Machine-learning estimates, not calculations

surrogate HSE06 predicts that the Mg_Ga–C_i center in zinc-blende gallium monoarsenide has an E_bind (> 0 is attractive) for Mg_Ga (q = -1) + C_i (q = +1) ⇌ (Mg_Ga–C_i) (q = 0) of 0.76 eV.
ML-HSE06 predicts that the Sn_In–H_i center in InGaZnO4 (indium gallium zinc oxide) (space group No. 10) (an ordered alloy) has an E_bind (> 0 is attractive) for Sn_In (q = +1) + H_i (q = +1) ⇌ (Sn_In–H_i) (q = +2) of -0.39 eV.
ML-HSE06 gives the Mg_Hf–O_Si center in hafnon (hafnium(IV) silicate) an E_bind (> 0 is attractive) for Mg_Hf (q = -2) + O_Si (q = -2) ⇌ (Mg_Hf–O_Si) (q = -4) of -0.82 eV.
ML-estimated HSE06 predicts that P on S's site next to a vacancy of W in 2H-WS2 (space group P63/mmc) has an E_bind (> 0 is attractive) for P_S (q = -1) + Vac_W (q = -1) ⇌ (P_S–Vac_W) (q = -2) of 0.47 eV.
ML-estimated HSE06 predicts that the H_i–Mn_i center in beta-gallia (space group No. 12) has an E_bind (> 0 is attractive) for neutral defects of 0.23 eV.
ML-HSE06 predicts that the Al_W–H_i center in 2H-tungsten(IV) selenide has an E_bind (> 0 is attractive) for Al_W (q = -3) + H_i (q = +1) ⇌ (Al_W–H_i) (q = -2) of 1.49 eV.
estimated HSE06 predicts that the Be_Ga–Mn_i center in wurtzite gallium mononitride has an E_bind (> 0 is attractive) for Be_Ga (q = -1) + Mn_i (q = +2) ⇌ (Be_Ga–Mn_i) (q = +1) of 2.06 eV.
ML-HSE06 predicts that the Nb_Hf–Se_O center in monoclinic hafnium dioxide (space group No. 14) has an E_bind (> 0 is attractive) for neutral defects of 0.41 eV.
ML-estimated HSE06 predicts that the B_Al–Zn_La center in rhombohedral lanthanum aluminum oxide (space group No. 167) has an E_bind (> 0 is attractive) for B_Al (q = 0) + Zn_La (q = -1) ⇌ (B_Al–Zn_La) (q = -1) of 0.25 eV.
ML-estimated HSE06 gives N on O's site next to Sn on Al's site in α-Al2O3 (space group R-3c) an E_bind (> 0 is attractive) for neutral defects of 4.26 eV.
surrogate HSE06 gives the Nb_Sr–N_i center in tetragonal strontium titanium oxide an E_bind (> 0 is attractive) for neutral defects of 1.94 eV.
surrogate HSE06 predicts that the Ca_Mo–Zn_Mo center in 2H-molybdenum(IV) sulfide has an E_bind (> 0 is attractive) for E_F = E_v + E_g/2 of 0.45 eV.